Crystal, Symmetry, Case, Functional, Remark, Result
tetragonal WO3(001) covered by rhombohedral NiS(11-20), -, -, ML-r²SCAN+rVV10 with HSE06 band edges, this method failed a lab check, Schottky barrier to the conduction band -0.5 eV
a-Al2O3 with a crystalline TaAuN2 metal gate, -, -, ML-r2SCAN, a learned potential made the glass; this method failed a lab check, effective workfunction Φ_eff 4.8 eV
TiTe2 contact to 1L BiOCl, -, -, ML-r²SCAN+rVV10, -, unrelaxed separation energy per unit area 0.2 J/m^2
a-Al2O3 with a Sr3Ni metal gate, -, -, ML-r2SCAN, a learned potential made the glass; this method failed a lab check, effective workfunction Φ_eff 3.2 eV
monoclinic TaNaN2, Cc, -, ML-r2SCAN, -, optical dielectric constant 5.5
a-MgO-In2O3-ZnO (molar ratio 51.5:19.8:28.7), -, -, ML-r²SCAN with HSE06's shift, a learned potential made the glass; this method failed a lab check, predicted Tauc gap 2.6 eV
orthorhombic Sr2BaCO5, Immm, -, ML-HSE06, -, optical dielectric constant 3.1
rhombohedral Ru3Te4, R-3m, "tellurium vacancy hopping, path: the easiest", ML-r²SCAN+rVV10 on a learned potential's paths, -, migration barrier 1.6 eV
orthorhombic PbTiB2O6, Pmma, -, ML-r2SCAN, -, ε_elec from r2SCAN 4.3
Ca2Sn3S, R-3m, -, ML-r2SCAN, -, E_form -0.9 eV atom⁻¹
hexagonal Sn2Zn2ScY(10-14) surface, P6_3/mmc, -, ML-r2SCAN, -, surface formation energy 1.1 J/m^2
monoclinic Ru2Ca3P4, C2/m, -, ML-HSE06, -, predicted band-gap energy 0.0 eV
K6Ge2O7, C2/c, -, ML-r2SCAN, -, shear modulus 20 GPa
tetragonal BiNd2N2(1 0 9) surface, I4/mmm, -, ML-r²SCAN+rVV10, -, electron work function 3.4 eV
Be3SbP4, P21/m, -, ML-r²SCAN+rVV10, without LO-TO splitting, maximum zone-center phonon frequency (no LO-TO splitting) 618 cm⁻¹
bilayer NiSb2F12, -, -, ML-r²SCAN+rVV10, this method failed a lab check, work of adhesion (Wad) 0.29 J/m^2
VCo2PdPt11, P4/nmm, -, ML-r2SCAN, -, unscreened plasma frequency 4.6 eV
tetragonal VRb2Br2Cl4, I4/mmm, -, ML-r²SCAN+U+rVV10, -, effective mass of holes 2.5 m_0
a-SiO2-Sc2O3-MgO (molar ratio 80.6:7.5:11.8), -, -, an ML model of a learned potential, -, ρ_mass 2.4 g/cm^3
PtNi5, Amm2, -, ML-r2SCAN, -, E_form 0.0 eV atom⁻¹
CrB on AlGaAs2(001), -, -, ML-r²SCAN with HSE06 band edges, this method failed a lab check, Schottky barrier to the conduction band 0.9 eV
rhombohedral Bi2Te2Se(0001) surface, R-3m, -, ML-r²SCAN+rVV10, -, surface formation energy 0.1 J/m^2
rhombohedral Y3AsO6, R-3, -, "ML-HSE06, on the structure from r²SCAN+U", -, optical dielectric constant 4.0
monoclinic Bi2Mg5As4O18, C2/c, -, ML-r2SCAN, without LO-TO splitting, maximum zone-center phonon frequency (no LO-TO splitting) 889 cm⁻¹
Y5Ir2Sn, I4/mcm, -, ML-r2SCAN, -, predicted band-gap energy 0.0 eV
orthorhombic V2AsIrO8F2, P2_12_12_1, -, ML-r²SCAN+U, -, electron effective mass 3 m_0
a-Te65Ga27Pb8, -, -, ML-r²SCAN with HSE06's shift, a learned potential made the glass; this method failed a lab check, predicted Tauc gap 0.8 eV
amorphous B50Cu26Hf24, -, -, ML-r2SCAN, a learned potential made the glass, formation energy per atom (E_form) -0.3 eV atom⁻¹
monoclinic Co5Ge2, C2/c, -, ML-r2SCAN, -, predicted band-gap energy 0.0 eV
trigonal Ta2SnO6(0001) surface, P-31m, -, ML-r2SCAN, -, E_vac − E_VBM 5.6 eV
I4/mcm Hf2Si(001) on I4/mmm PbF4(001), -, -, ML-r²SCAN+rVV10 with HSE06 band edges, this method failed a lab check, Schottky barrier to the conduction band -0.1 eV
y-yttrium disilicate, -, point defect Si_{i}, ML-HSE06, further charges may be stable, (−1/0) thermodynamic transition level above the valence band edge 5.0 eV